Compound, Symmetry, System, Theory, Remark, Result
HgPSe₂S, P1̄, -, ML-HSE06, -, predicted band gap 2.20 eV
HfIrPtCu(102) slab, Pmmm, -, ML-r2SCAN, -, work function 4.59 eV
WTeO₆, R3̄, for T = 300 K, ML-r2SCAN, -, isotopically pure lattice thermal conductivity 26.6 W/(m K)
BeAu/GaN(0001) Schottky junction, -, -, ML-r2SCAN, -, interface energy 0.24 J/m²
SrCu₂S₂, Pnma, -, ML-HSE06, -, electronic permittivity 6.79
ordered Sr₀.₅Ca₀.₅Te, I4₁/amd, Sb atom occupying a Te lattice site, ML-HSE06, further charges may be stable, transition level above valence band (0/-1) 0.85 eV
Y3In3BiSb5O18, Immm, -, ML-r2SCAN+rVV10, -, bulk modulus 128 GPa
hexagonal Co(101̄1) deposited on rhombohedral Bi₂Te₃(0001), -, -, ML-r2SCAN+rVV10 with HSE06 band edges, this method failed a lab check, electron barrier -0.73 eV
beryllia, P6₃mc, Li in an interstitial position, "an ML model of the study of a defect (r2SCAN, against HSE06's band edges)", further charges may be stable, "defect's formation energy in mid-gap, under the growth that favours it 2.16 eV"
Co₇Pt₉, I4/mmm, -, ML-r2SCAN, -, mean linear thermal expansion at 300 K 10.6 ppm/K
In₃₂P₃₁O, P4̄3m, -, ML-r2SCAN+rVV10, -, predicted band gap 0.00 eV
LuIrO2F2, P-4m2, -, ML-r2SCAN, -, hole mass 2.32 m_e
Ag₂CuRhCl₆(110) slab, P1, from the bulk band edges, ML-r2SCAN+rVV10, -, ionization potential 6.20 eV
tantalum lanthanum oxynitride glass (Ta₀.₇La₀.₃O₁.₀₅₅N₀.₇₆₄), -, -, ML-r2SCAN+rVV10, a learned potential made the glass, Young's modulus 110 GPa
SbAsO₃, P2₁/c, vacancy on the O sublattice, ML-DD-RSH-CAM, further charges may be stable, transition level above valence band (+1/0) 2.37 eV
CsSrNbSe₄, P2₁/m, -, ML-r2SCAN, -, static permittivity 8.9
Si₀.₆In₀.₂₆Ga₀.₀₇Zn₀.₀₇Ox glass, -, -, ML-r2SCAN+rVV10, a learned potential made the glass, Young's modulus 75 GPa
AgBe₂InTe₄, I4̄, -, ML-r2SCAN, -, bulk modulus 49.9 GPa
NdCu₂O₄, I4₁/a, -, ML-r2SCAN, without LO-TO splitting, top optical phonon 628 cm⁻¹
KTa(PO4)2, C2/m, -, ML-HSE06, -, electronic permittivity 2.65
Ni₄Pd₂Pt₃, C2/m, -, ML-r2SCAN, -, energy of formation -0.05 eV per atom
CaPdP₂O₇, Imma, "Ce atom occupying a Pd lattice site, Δμ at the growth limit of lowest defect ΔHf", ML-r2SCAN with HSE06 band edges, further charges may be stable, formation energy with Fermi level in mid gap 3.03 eV
Sr2Co(AsO4)2, P-1, -, ML-r2SCAN+U, without LO-TO splitting, top optical phonon 880 cm⁻¹
TiGe₂F₉, P1̄, -, ML-r2SCAN, -, mean electron mass 14.6 electron masses